Surrogate-model predictions

When TiAl(101) on rock salt-type NbN(001) is calculated with ML-estimated r2SCAN+rVV10 (remark: this method has passed no lab check, and failed one on pairs that react), the W_sep is 2.38 J/m2.
When CaCrO4(110) [I4_1/amd]/PtS(110) [P4_2/mmc] is calculated with ML-estimated r2SCAN+rVV10, the W_sep is 0.6 J/m2.